NbIr₃/AlGaAs₂(110) Schottky contact / ML-r2SCAN with HSE06 band edges (remark: this method failed a lab check) / Schottky barrier to the conduction band 0.76 eV
ScAl3 on CdTe(001) / ML-r2SCAN with HSE06 band edges (remark: this method failed a lab check) / Schottky barrier to the conduction band 0.27 eV
TaPt₃/Si(100) Schottky contact, with segregated Au / ML-r2SCAN with HSE06 band edges (remark: this method failed a lab check) / Schottky barrier to the conduction band 0.66 eV
Cr on Si(111), with segregated S / ML-r2SCAN with HSE06 band edges (remark: this method failed a lab check) / Schottky barrier to the conduction band 0.48 eV
VPd₂/AlGaAs₂(110) Schottky contact / ML-r2SCAN with HSE06 band edges (remark: this method failed a lab check) / Schottky barrier to the conduction band 0.92 eV
WRh₃/AlN(000-1) Schottky contact / ML-r2SCAN with HSE06 band edges (remark: this method failed a lab check) / Schottky barrier to the conduction band 2.64 eV
Gd₅Si₃/CdS(0001) Schottky contact / ML-r2SCAN with HSE06 band edges (remark: this method failed a lab check; 4f levels left out) / Schottky barrier to the conduction band -0.37 eV
Zr₂Si/InP(100) Schottky contact / ML-r2SCAN with HSE06 band edges (remark: this method failed a lab check) / Schottky barrier to the conduction band 0.35 eV
Hf₂Au/diamond(100) Schottky contact / ML-r2SCAN with HSE06 band edges (remark: this method failed a lab check) / Schottky barrier to the conduction band 4.05 eV
RhSn₂/SiGe(100) Schottky contact / ML-r2SCAN with HSE06 band edges (remark: this method failed a lab check) / Schottky barrier to the conduction band 0.79 eV
CrB on InAs(001) / ML-r2SCAN with HSE06 band edges (remark: this method failed a lab check) / Schottky barrier to the conduction band -0.42 eV
FeB₄/SiGe(110) Schottky contact / ML-r2SCAN with HSE06 band edges (remark: this method failed a lab check) / Schottky barrier to the conduction band 0.65 eV
Nb₃Se₄/AlGaN₂(0001) Schottky contact / ML-r2SCAN with HSE06 band edges (remark: this method failed a lab check) / Schottky barrier to the conduction band 0.87 eV
InP₃/InGaP₂(001) Schottky contact / ML-r2SCAN with HSE06 band edges (remark: this method failed a lab check) / Schottky barrier to the conduction band 0.86 eV
Hf3Ge2 on Si(111) / ML-r2SCAN with HSE06 band edges (remark: this method failed a lab check) / Schottky barrier to the conduction band 0.37 eV
Pd5B2 on GaN(10-10) / ML-r2SCAN with HSE06 band edges (remark: this method failed a lab check) / Schottky barrier to the conduction band 0.94 eV